About these data: all values are estimated by a machine-learned model of the named method and are neither calculated nor measured. Some random noise has been added.

The surrogate r²SCAN+rVV10 value of the relaxed work of separation (cost per unit area of detaching the film, with the impurity on the more favourable face) for Pt (111) bonded to Li2SiO3 (100) (lithium metasilicate type) with S at 0.60 monolayer coverage in between (remark: this method failed a lab check: a work of adhesion's change between two substrates) is 0.5 J m-2.
Within the surrogate HSE06 approximation, the E_bind (> 0 is attractive) for neutral defects for a Se_{O}-Mn_{i} pair in m-hafnium(IV) oxide takes the value about 0.2 eV.
The surrogate HSE06 value of the E_bind (isolated defects minus complex) for neutral pair from neutral constituents for an Y–Co defect pair (Y(Si)–Co(i)) in diamond cubic Si is 2.1 eV.
In this work, the relaxed film-substrate work of separation for an overlayer of Mo (110) on HfO2 (001) (tetragonal zirconia structure) with 14.1 S atoms per square nanometre at the buried interface (remark: not checked against measurements) at the surrogate r²SCAN level is 0.0 J m-2.
Surrogate HSE06 binding energy of the added interstitial for the defect in diamond-cubic Ge (Fd-3m) made by adding an extra Mn atom between lattice sites to the BV cluster (remark: all defects neutral): 4.51 eV.
In surrogate r²SCAN, the segregation energy (final minus initial energy as the dopant leaves the semiconductor interior for the best interface site) associated with the Hf5Si3/Ge (100) heterointerface hosting a substitutional Zn atom (remark: an idealized interface) is -1.3 eV.
Turning to the In (101)/ZrC (001) (rock salt type) interface after the addition of a sheet density of 1.1e15 N atoms per cm² (remark: this method has passed no lab check, and failed one on pairs that react), the surrogate r²SCAN+rVV10 interfacial work of separation amounts to about 0.7 J m-2.
The surrogate HSE06 binding energy (positive if they attract) (between neutral defects) for the Mn_i–Fe_Si center in zinc-blende SiGe (F-43m, an ordered alloy) is 1.82 eV.
According to surrogate HSE06, the complex binding energy (neutral defects, energy released on pairing) for the vacancy-F pair (v(Zr)–F(i)) in monoclinic ordered Hf0.5Zr0.5O2 (Pc, monoclinic, chemically ordered alloy) equals 2.0 eV.
The surrogate HSE06 result for the complex binding energy for neutral defects (positive if bound) of Sb_Se–Taᵢ in 2H-tungsten diselenide is about 1.4 eV.
In this work, the binding energy of the complex (neutral pair from neutral constituents, > 0 is attractive) for a complex of a F-for-O substitution and a Sc-for-Ti substitution in antiferrodistortive SrTiO3 at the surrogate HSE06 level is 3.8 eV.
Note that the surrogate r²SCAN relaxed separation work for the Re (0001)-on-MgWO4 (-111) (wolframite type) interface carrying a sheet density of 6.0e14 B atoms per cm² (remark: not checked against measurements) is about 1.1 J m-2.
The surrogate HSE06 data give the binding energy E_b (energy cost of separating the pair) for neutral pair from neutral constituents for the tellurium-fluorine pair (TeSe–FSe) in zinc-blende ZnSe as about 0.60 eV.
[surrogate HSE06] The E_bind for neutral pair from neutral constituents (> 0 is attractive) for a complex of the S interstitial and Zn substituting for Ge (S_{i}–Zn_{Ge}) in zinc-blende SiGe (ordered alloy structure) is 1.7 eV.
Surrogate HSE06 complex binding energy for neutral pair from neutral constituents (energy cost of separating the pair) for interstitial Co next to interstitial Li in wurtzite BeO (P63mc): 1.06 eV.
The surrogate r²SCAN+rVV10 data give the relaxed work of separation (cost per unit area of detaching the film, with the impurity on the more favourable face) for Pd (001) in contact with Li3PO4 (010) (lithiophosphate type) across an interface containing 3.4e14 B atoms per square centimetre (remark: this method failed a lab check: a work of adhesion's change between two substrates) as 0.97 J m-2.
Going by surrogate HSE06, the pair binding energy for neutral pair from neutral constituents (energy released on pairing) for the Pt_Zr-Ti_i complex in ordered Hf0.5Zr0.5O2 (Pc, no. 7, an ordered alloy) should be about 6.8 eV.
